Machine-learning estimates, not calculations

compound, symmetry, case, theory, remark, result
c-In2O3, -, "O vacancy next to an extra, interstitial F atom", surrogate HSE06, shallow levels aren't counted, transition level above valence band (+2/+1) 0.15 eV
romarchite (SnO), -, single O vacancy and a single B atom replacing Sn side by side, surrogate HSE06, -, pair binding energy for a Fermi level at the conduction band's bottom 0.34 eV
AlN, -, "Ta on interstitial sites, q = 0, wurtzite", surrogate r2SCAN, -, migration energy 1.59 eV
zinc-blende GaAs, F-43m, "yttrium in place of one gallium atom next to an extra, interstitial copper atom", ML-predicted HSE06, shallow levels aren't counted, +1/-1 thermodynamic level (from VBM) 1.33 eV